Surrogate-model predictions

{"compound": "Ta₂N(112̄1̄) on Cu₂GeTe₃(121)", "method": "ML-estimated r2SCAN+rVV10", "work of separation [J/m²]": 2.72}
{"compound": "Pd(111) on Ta₅Si₃(110)", "method": "ML-estimated r2SCAN+rVV10", "work of separation [J/m²]": 4.9}